Estimated by a model fitted to DFT

Pm3̄m Pd₃Sn(111)/I4₁/amd Sn(100) junction by ML-estimated r2SCAN+rVV10 → W_sep 2.05 J m-2
P4/mmm MnPt(110) on Fm-3m LiI(110) by ML-estimated r2SCAN+rVV10 (remark: this method failed a lab check: work of separation) → W_sep 0.8 J m-2
Fd3̄m LaRu₂(111)/Pmmn RuB₂(100) junction by ML-estimated r2SCAN+rVV10 → W_sep 3.43 J m-2
Fm3̄m Al(110)/Pnma Ni₂Ge(101) junction by ML-estimated r2SCAN+rVV10 → W_sep 3.03 J m-2